At the ML-r2SCAN+rVV10 level, lanthanum gold selenide (LaAuSe) (P4/nmm) shows an estimated band gap of 0.00 eV.

At the ML-r²SCAN level, the (010) surface of Rb3Ge4 (Immm) shows a vacuum work function of 1.69 eV.

According to ML-r²SCAN, the (0001) surface of BaRhO3 (P63/mmc) has a vacuum work function of 3.97 eV.

According to ML-r²SCAN, RaAc₂Sm₂B₁₀O₂₃ (P222₁) has an electronic part of the relative permittivity (εel) of 3.08.